# Predictions of a model fitted to DFT for possibly hypothetical materials (not simulated directly)

ZnGeF4 (R-3m); ML-r²SCAN; electron effective mass 0.7 m_e
Ga2BiRhO6 (0001) (P63/mmc); ML-r²SCAN; surface energy 0.9 J/m2
Y6C3F2 (C2/m); ML-HSE06; estimated band gap 0.0 eV
GdNb2Cu2Ge3 (I4/mmm); ML-r²SCAN; resistivity at 300 K 31 μΩ cm
La2Bi2Ti3O12 (Aea2); ML-r²SCAN; static dielectric constant 93
GeSe monolayer contacted by Zn (10-10); ML-r2SCAN+rVV10 with HSE06 band edges (remark: this method failed a lab check); electron barrier 0.9 eV
melt-quenched amorphous Ti27.3Sn6O66.7; ML-r²SCAN (remark: a learned potential made the glass); static dielectric constant 27
amorphous Ba53Ge47 oxynitride with 38% N; ML-r2SCAN+rVV10 (remark: a learned potential made the glass); Young's modulus 50 GPa
PbNb gate electrode on a-Al2O3; ML-r²SCAN (remark: a learned potential made the glass; this method failed a lab check); effective work function 4.3 eV
Y9Cu3Bi2Au5 (C2/m); ML-r2SCAN+rVV10; formation energy -0.7 eV/atom
Gd2Si4Sn2Po4O23 (I-4); ML-r²SCAN; static dielectric constant 22
NaSr2CuAs2 (20-21) (P-6m2); ML-r2SCAN+rVV10; surface energy 0.9 J/m2
amorphous Si63Ta31Al6 oxynitride with 32% N; an ML model of a learned potential; density 4.3 g/cm³
K3LiSc4Sn4S12 (Cmcm); ML-HSE06; electronic permittivity 7.0
CuAs2Bi3 (010) (Cc); ML-r²SCAN; adsorption energy of OH by r2SCAN 0.1 eV
CrPd3As4 (Pm); ML-r²SCAN; estimated band gap 0.0 eV